A fitted model's guesses for possibly hypothetical materials (not calculations).

We ran ML-r2SCAN+rVV10 on TaVIn2Si2 (space group #11) and found that its states at Fermi level is 0.417 per eV per atom.
When Ca2RuSn2 (space group C2/m) is calculated with ML-r2SCAN, the spin polarisation at Fermi level is 2 %.
We ran ML-r2SCAN+U shifted to the HSE06 gap on NaTi2GeO8 (space group #119) and found that its birefringence at long wavelengths is 0.213.
When KPaSb2Se6 (space group #14) is calculated with ML-r2SCAN + spin-orbit coupling, the valence spin splitting coefficient α is 0.0000 eV Å.